A fitted model's guesses for real and hypothetical materials

## a-Sc0.7Nb0.3O2.15/GaAs interface
ML-r2SCAN with hybrid band edges results
remark: a learned potential made the glass; this method failed a lab check
ΔEc (insulator relative to the semiconductor): 1.3 eV

## a-La0.9Rh0.1S1.5/GaN interface
ML-r2SCAN with hybrid band edges results
remark: a learned potential made the glass; this method failed a lab check
ΔEc (insulator relative to the semiconductor): 1.0 eV

## a-Mg0.8Si0.2O1.2/Ge7Sn interface
ML-r2SCAN with hybrid band edges results
remark: a learned potential made the glass; this method failed a lab check
ΔEc (insulator relative to the semiconductor): 3.3 eV

## a-Zr0.8Al0.2O1.9/GaN interface
ML-r2SCAN with hybrid band edges results
remark: a learned potential made the glass; this method failed a lab check
ΔEc (insulator relative to the semiconductor): 1.5 eV

## a-Zr0.8Si0.2O2/In2AsP interface
ML-r2SCAN with hybrid band edges results
remark: a learned potential made the glass; this method failed a lab check
ΔEc (insulator relative to the semiconductor): 2.8 eV

## a-Y0.8Sn0.2S1.6/GaN interface
ML-r2SCAN with hybrid band edges results
remark: a learned potential made the glass; this method failed a lab check
ΔEc (insulator relative to the semiconductor): 0.7 eV

## a-Ti0.6Zr0.4O2/Ge interface
ML-r2SCAN with hybrid band edges results
remark: a learned potential made the glass; this method failed a lab check
ΔEc (insulator relative to the semiconductor): 1.4 eV

## a-Ca0.7Zr0.3O1.3/4H-SiC interface
ML-r2SCAN with hybrid band edges results
remark: a learned potential made the glass; this method failed a lab check
ΔEc (insulator relative to the semiconductor): -0.2 eV